Surrogate-model predictions

ML-HSE06 run on beta-Si3N4 (P63/m), substitutional Ba on the Si sublattice paired with Te replacing a N atom finished: energy gain upon Ba_Si(-2) + Te_N(+1) → Ba_Si–Te_N(-1) = 2.24 eV
surrogate HSE run on bixbyite indium oxide (No. 206), germanium replacing indium adjacent to vanadium in an interstitial position finished: pairing energy (positive if bound) for neutral defects = 0.1 eV
surrogate HSE06 run on bixbyite Y2O3, W on the Y sublattice adjacent to a single Y vacancy finished: pair binding energy (W_Y(+3) + v_Y(0) → W_Y–v_Y(+3)) = 0.73 eV
ML-estimated HSE06 run on monoclinic HfO2, 1NN complex of Mn at a site normally held by Hf with an extra H atom between lattice sites (remark: shallow levels aren't counted) finished: transition level above valence band (-3/-4) = 5.33 eV
ML-estimated r2SCAN run on zinc-blende ZnSe, +1 state of Cr_int finished: migration barrier = 0.5 eV
surrogate HSE06 run on wurtzite GaN (P63mc), Si in place of one N atom paired with substitutional W on the Ga sublattice (remark: shallow levels aren't counted) finished: transition level above valence band (+3/+2) = 0.11 eV
estimated HSE06 run on w-AlN, Nb on Al's site next to interstitial C finished: binding energy associated with Nb_Al(+1) + C_i(0) → Nb_Al–C_i(+1) = 1.87 eV
surrogate HSE06 run on monoclinic ZrO2, Cl_i defect directly beside substitutional Ca on the Zr site (remark: shallow levels aren't counted) finished: E(-1/-2) − E_VBM = 2.84 eV
ML-r²SCAN run on ordered crystalline InGaZnO4, interstitial vanadium diffusion, triply positive finished: migration barrier = 1.16 eV
ML-predicted HSE06 run on α-quartz SiO2, single O interstitial adjacent to a single Li interstitial finished: equilibrium binding energy at the valence band's top = -0.88 eV
ML-estimated HSE06 run on beta-Ga2O3 (C2/m), Ge_Ga-Ta_Ga complex (remark: shallow levels aren't counted) finished: transition level above valence band (+2/+1) = 3.49 eV
surrogate HSE06 run on hafnon (HfSiO4), substitutional Ge on the Hf site directly beside Zr substituting for Hf (remark: shallow levels aren't counted) finished: transition level for +1/0 relative to the VBM = 0.33 eV
ML-predicted HSE06 run on zinc-blende BAs, nearest-neighbour pair of Sb at a site normally held by B and substitutional Si on the B site (remark: shallow levels aren't counted) finished: thermodynamic +3/+2 level above the valence band = 0.61 eV
ML-predicted HSE06 run on zinc-blende GaP, Li_Ga substitutional defect with the Ga monovacancy as its nearest neighbour finished: binding energy (positive if they attract) (between neutral defects) = 1.35 eV
estimated HSE06 run on zinc-blende GaAs, carbon atom occupying a gallium site paired with magnesium substituting for gallium finished: binding energy with pair and constituents neutral = 1.79 eV
ML-HSE06 run on orthorhombic Si2N2O, nearest-neighbour pair of the C-on-N substitution and one P atom in place of a host N atom finished: energy gain upon C_N(-1) + P_N(0) → C_N–P_N(-1) = 0.14 eV